Calculated results with some random noise added

3C-SiC (F-43m), phosphorus replacing a silicon atom beside boron in place of one carbon atom by approximate HSE06 -> binding energy when E_F lies at the conduction band's bottom 1.57 eV
α-Al2O3, Al monovacancy next to La substituting for Al by approximate HSE06 (remark: La_Al–v_Al(+2) can rearrange into a lower defect; the host may rearrange around La_Al–v_Al(+2); La_Al–v_Al can rearrange into a lower defect; the host may rearrange around v_Al(+1); v_Al can rearrange into a lower defect) -> pair binding energy at total charge +2 1.38 eV
monoclinic HfO2 (P21/c), complex of C on the O site and Sr on the Hf site by approximate HSE06 (remark: C_O–Sr_Hf(+4) may not be converged; the host may rearrange around C_O(+6); C_O(+6) may not be converged) -> binding energy of the complex formed via C_O(+6) + Sr_Hf(-2) → C_O–Sr_Hf(+4) 3.34 eV
α-quartz SiO2, nearest-neighbour configuration of interstitial Cu and substitutional C on the Si site by approximate HSE06 (remark: C_Si–Cu_i can rearrange into a lower defect) -> depth of the +2/+1 level below the CBM 5.93 eV
AlAs (F-43m), Se_As bound to a nearest-neighbour As vacancy carrying total charge -2, zinc-blende by approximate r2SCAN -> migration energy (in all three dimensions) 2.75 eV
zinc-blende GaAs, nearest-neighbour configuration of Sn on the Ga sublattice and one N atom in place of a host As atom by approximate HSE06 -> position of the 0/-1 level above the VBM 1.62 eV
monoclinic ZrO2 (P21/c), complex of an Al atom occupying a Zr site and a Si_Zr substitution by approximate HSE06 (remark: the host may rearrange around Al_Zr–Si_Zr(+1); the host may rearrange around Al_Zr–Si_Zr(+2)) -> +2/+1 level relative to the VBM 0.27 eV
C (Fd-3m), Ge-on-C substitution immediately neighbouring Sn at a site normally held by C by approximate HSE06 (remark: Ge_C–Sn_C(0) may not be converged) -> defect-pair binding energy for Ge_C(0) + Sn_C(0) → Ge_C–Sn_C(0) -3.29 eV
wurtzite AlN, O at a site normally held by N with a vacancy left by a missing Al atom as its nearest neighbour by approximate HSE06 (remark: v_Al can rearrange into a lower defect) -> fixed-charge binding energy for O_N(+1) + v_Al(-2) → O_N–v_Al(-1) 2.52 eV
HfZrO4 (Pc), Sc_Hf-Ta_Hf complex, an ordered alloy by approximate HSE06 (remark: some electrons of Sc_Hf–Ta_Hf(-5) may be the host's own; some electrons of Ta_Hf(-4) may be the host's own) -> fixed-charge binding energy for Sc_Hf(-1) + Ta_Hf(-4) → Sc_Hf–Ta_Hf(-5) -0.63 eV
InGaZnO4 (P2/m), nearest-neighbour configuration of the Zn_Ga substitutional defect and a single Ga atom replacing Zn, an ordered alloy by approximate HSE06 -> Fermi-level-dependent binding energy at the valence band's top -0.27 eV